ML estimates for real and hypothetical materials (not calculations):

Task: estimate the ML-HSE06 on a learned potential's paths result for Si vacancy diffusion in KLuSiS4 [P21] (ion charge: 1, path: the easiest).
Answer: activation energy for migration 1.22 eV

Task: estimate the ML-r2SCAN result for Co5Au2Sb6 [R-3m].
Answer: B_0 112 GPa

Task: estimate the ML-r2SCAN+U result for SmCoB5O10 [P21/c] (at T = 300 K).
Answer: isotopically pure lattice thermal conductivity 5.4 W/(m·K)

Q: What does ML-r2SCAN give for Nd4Si4O5N6 [P213]?
A: The r2SCAN high-frequency relative permittivity is 4.56.

Task: estimate the ML-r2SCAN+U result for CaNi2O4 [Cmcm].
Answer: B_0 173 GPa

Q: What does ML-r2SCAN give for a (10-10)-oriented surface of Mn2AlC [P63/mmc]?
A: The r²SCAN ΔE_ads(N) is -0.78 eV.

Q: What does ML-r2SCAN give for HfSiO4 with a crystalline HfTa metal gate, interfacial oxygen 7 nm⁻² (remark: a learned potential made the glass)?
A: The W_sep (unrelaxed) is 1.75 J m-2.

Task: estimate the ML-r2SCAN result for K2AgH4F11 [C2/m].
Answer: electron band mass 12.7 m₀

Task: estimate the ML-r2SCAN+rVV10 result for a-B0.53Al0.39La0.08O1.5 (remark: a learned potential made the glass).
Answer: formation energy per atom (E_form) -2.92 eV/atom

Task: estimate the ML-r2SCAN result for a (100)-oriented surface of SrRuSi3 [I4mm].
Answer: work function 3.74 eV

Q: What does ML-r2SCAN give for a (10-17)-oriented surface of Hf3O2 [R-3m]?
A: The work function is 3.39 eV.

Task: estimate the ML-r2SCAN+rVV10 result for amorphous Hf79W16Si5 oxynitride with 43% N (remark: a learned potential made the glass).
Answer: density ρ 9.28 g/cc